ZrVGe (P4/nmm), (001) surface | ML-RPBE | adsorption energy of H by RPBE -0.52 eV